compound	space group	functional	hydrostatic bulk modulus [GPa]
rhombohedral Mn10H9SN2ClO2	R3m	ML-r2SCAN+rVV10	51
cubic WAl6Si	Pm-3	ML-DFT (r2SCAN)	125
trigonal Pd2In8Al2Y3La3	P-3m1	ML-DFT (r2SCAN)	66
tetragonal Rh2Pd2ZnAlMg2	P-42m	ML-DFT (r2SCAN)	150
orthorhombic ZnFe3Sc3	Cmcm	ML-DFT (r2SCAN)	85
triclinic PbCr9V5Mg4Li3O32	P-1	ML-r2SCAN+U	153
hexagonal PtGd6Te2	P-62m	ML-r2SCAN+rVV10	64
hexagonal Zr5CBi3	P63/mcm	ML-DFT (r2SCAN)	107
trigonal FeMnTi6Sc2Zr2	P-3m1	ML-DFT (r2SCAN)	93
triclinic Si6H12N6O10Cu	P-1	ML-r2SCAN+rVV10	32
monoclinic Mn21Ti14Zr7Sr3Ba5	Cm	ML-DFT (r2SCAN)	41
rhombohedral Ga6InAl8Sr4	R3m	ML-DFT (r2SCAN)	56
orthorhombic In4Ni2Y5	Pbam	ML-DFT (r2SCAN)	71
tetragonal Al4PdCa2Ge2	I4/mmm	ML-DFT (r2SCAN)	73
Ga8AgSb2	Immm	ML-DFT (r2SCAN)	54
monoclinic YCa2S3	C2/m	ML-r2SCAN+rVV10	72